Estimates for ideal, clean interfaces

{"compound": "Ti2AlC(0001) grown on Ga2Te5(100)", "method": "ML-estimated r2SCAN+rVV10", "remark": "this method failed a lab check: work of separation", "work per unit area to separate the interface into two free surfaces [J/m^2]": 2.73}
{"compound": "cubic HfO2(110) grown on Zn2PN3(100)", "method": "ML-estimated r2SCAN+rVV10", "work per unit area to separate the interface into two free surfaces [J/m^2]": 1.67}
{"compound": "CdGeAs2(110) grown on UO3(110)", "method": "ML-estimated r2SCAN+rVV10", "work per unit area to separate the interface into two free surfaces [J/m^2]": 1.04}
{"compound": "Co2MnSi(111) grown on ZrSiS(001)", "method": "ML-estimated r2SCAN+rVV10", "work per unit area to separate the interface into two free surfaces [J/m^2]": 1.91}
{"compound": "TbAs(100) grown on Ti4O5(001)", "method": "ML-estimated r2SCAN+rVV10", "work per unit area to separate the interface into two free surfaces [J/m^2]": 1.46}
{"compound": "CaAg(111) grown on Na2S(111)", "method": "ML-estimated r2SCAN+rVV10", "remark": "this method failed a lab check: work of separation", "work per unit area to separate the interface into two free surfaces [J/m^2]": 0.54}
{"compound": "MoGe2(001) grown on tetragonal MoO2(100)", "method": "ML-estimated r2SCAN+rVV10", "work per unit area to separate the interface into two free surfaces [J/m^2]": 1.69}
{"compound": "Na(110) grown on FeAl6(001)", "method": "ML-estimated r2SCAN+rVV10", "work per unit area to separate the interface into two free surfaces [J/m^2]": 1.24}